ML-r2SCAN with HSE06 band edges predicts that a PdGa contact to β-Ga2O3(100) (remark: this method failed a lab check) has a ΦBn of 0.6 eV.
ML-r²SCAN predicts that amorphous Hf81Se19 oxide (remark: a learned potential made the glass) has a static relative permittivity εr of 17.
ML-r2SCAN+rVV10 gives orthorhombic Ag2ZnSiSe4(0 1 1) (I222) (from the bulk band edges) an ionization potential (IP) of 5.2 eV.
ML-r2SCAN+rVV10 gives Hf15.2In12.8Si7.4O64.5 glass (remark: a learned potential made the glass) a formation energy of -2.9 eV per atom.
ML-DD-RSH-CAM predicts that the iodine vacancy (VI) in rhombohedral Cd2GeI6 (R-3m) (remark: further charges may be stable) has an acceptor ionization energy (0/-) of 2.4 eV.
ML-r²SCAN gives Si28B4C31 (P-43m) a static εr of 10.
ML-HSE gives Si2S3Se (Cm) a predicted band gap of 3.5 eV.
ML-r²SCAN gives the (103) surface of Ca2CuMo6Au6 (P4/mmm) a surface energy per unit area of 1.4 J/m^2.
ML-r2SCAN+rVV10 gives strontium(111) on top of rock salt-structured vanadium carbide (001) (remark: this method failed a lab check) an interfacial work of separation of 1.6 J/m^2.
ML-r2SCAN+rVV10 gives GaSe glass (atomic ratio Ga:Se = 44:56) (remark: a learned potential made the glass) a tensile modulus of 42 GPa.
ML-r2SCAN+rVV10 gives the zirconium triselenide monolayer/antimony(01-12) interface an unrelaxed work of separation W_sep of 0.5 J/m^2.
ML-r²SCAN gives tetragonal Rb3SiH7(2 1 0) (P4/mbm) a surface energy per unit area of 0.2 J/m^2.
ML-r²SCAN predicts that monoclinic Zn4Mg3CaO8 (P2) has a conduction-band effective mass of 0.3 m_0.
ML-r2SCAN with HSE06 band edges predicts that a lanthanum monogermanide contact to cadmium telluride (110) (remark: this method failed a lab check) has a ΦBn of -0.1 eV.
ML-r2SCAN+rVV10 predicts that strontium(111) on top of CrB-structured vanadium monoboride (111) (remark: this method failed a lab check) has an interfacial work of separation of 2.1 J/m^2.
ML-r²SCAN gives Al9Fe4Ir3Ru2 (I4mm) a formation enthalpy of -0.6 eV per atom.
ML-r2SCAN+rVV10 predicts that monoclinic XeF3(10-1) on bcc tungsten(110) (remark: this method failed a lab check) has an interfacial work of separation of 4.9 J/m^2.
ML-HSE predicts that Sr3CaNb8Sn3O29 (P-1) has a predicted band gap of 2.7 eV.
ML-r²SCAN gives Al3AgSe6 (P-1) (remark: without LO-TO splitting) an ω_max(Γ) of 394 cm^-1.
ML-r²SCAN gives orthorhombic Dy4GeS2(1 3 0) (Cmcm) a work function φ of 3.1 eV.
ML-r2SCAN+rVV10 gives two-layer Mo2BiSe2 (remark: this method failed a lab check) a work of adhesion of 0.38 J/m^2.
ML-r²SCAN predicts that YSb5O14 (P21) has a conduction-band effective mass of 0.3 m_0.
ML-r2SCAN+rVV10 gives indium(101) on top of B-terminated CuAl2-structured dimolybdenum boride (001) (remark: this method failed a lab check) an interfacial work of separation of 2.0 J/m^2.
ML-r2SCAN+rVV10 predicts that TlAgCd2As2S6 (I-42m) has a formation enthalpy of -0.4 eV per atom.